The (001) surface of Zr11Sc4Cu5Au6 (Imm2) was studied in ML-r2SCAN+rVV10, where its specific surface energy equals 1.88 J/m².

Within ML-hybrid DFT (HSE06), a Ga-for-B substitution (Ga_B) in CsTaB₂O₆ (Pmn2₁) (remark: further charges may be stable) is found to have an acceptor level (−/0) above Ev of 4.31 eV.

Li2W2O7 (P-1) was studied in ML-DFT (r2SCAN), where its electronic contribution to the dielectric constant from r2SCAN equals 3.52.

Within an ML model of an optimally tuned hybrid with spin-orbit coupling, Cs₂LiAs (Cmcm) is found to have an estimated Eg of 1.72 eV.